crystal; space group; case; theory; lattice thermal conductivity κl in the c direction [W m-1 K-1]
CuCoO2 (copper cobalt oxide); R-3m; T = 300 K; ML-r²SCAN+U; 122